Calculated results with some random noise added

When the nearest-neighbour configuration of one W atom in place of a host Hf atom and one Si atom in place of a host Hf atom in baddeleyite-type HfO2 is calculated with approximate HSE06, the association energy for Si_Hf(-1) + W_Hf(-1) → Si_Hf–W_Hf(-2) is 0.14 eV.